Machine-learning estimates for possibly hypothetical materials (not calculations).

ML-DFT-r2SCAN predicts that orthorhombic intermetallic SrMg5 (Pmma) has an incompressibility of 31 GPa.

ML-DFT-r2SCAN predicts that monoclinic MgCu2GeSe3S (Cm) has an average electron effective mass of 0.14 m_0.

ML-r²SCAN+rVV10 predicts that the Ta3SeBr7 bilayer (remark: this method failed a lab check) has a work of separation W_sep of 0.25 J m-2.

ML-r²SCAN+rVV10 with HSE06 band edges predicts that Pm-3m ScAl3(100) on Fm-3m CsF(100) (remark: this method failed a lab check) has an n-type barrier height of 0.9 eV.

ML-r²SCAN+rVV10 predicts that SbPNOF9 (P21) has a shear modulus of 8 GPa.

ML-DFT-HSE06 gives a (10-17)-oriented surface of rhombohedral cesium potassium copper antimonide (Cs2K3CuSb2) (R-3m) (from the bulk band edges) an ionization energy of 2.4 eV.

ML-DFT-r2SCAN predicts that melt-quenched amorphous FeZrB (atomic ratio Fe:Zr:B = 44:35:21) (remark: a learned potential made the glass) has a mass per unit volume of 6.8 g cm⁻³.

ML-DFT-r2SCAN predicts that monoclinic ordered Mg0.4Zn0.6Te (C2) has a formation energy of -0.7 eV per atom.

ML-r²SCAN+rVV10 with HSE06 band edges predicts that Pd(001)/Sr-terminated SrHfO3(010) has an n-type barrier height of 3.1 eV.

ML-r²SCAN+D3 predicts that glassy GeSiSe (atomic ratio Ge:Si:Se = 22:24:54) (remark: a learned potential made the glass) has a predicted band gap excluding tail states of 1.8 eV.

ML-DFT-r2SCAN gives monoclinic intermetallic Ca2MgPt2Zr3 (Cm) a shear modulus of 32 GPa.

ML-HSE06 + SOC gives the Hg0.375Zn0.625S0.3125Te0.6875/In0.1875Al0.8125As0.375Sb0.625 heterojunction on AlSb(001) (remark: this method failed a lab check) a hole barrier from Hg0.375Zn0.625S0.3125Te0.6875 into In0.1875Al0.8125As0.375Sb0.625 of -0.2 eV.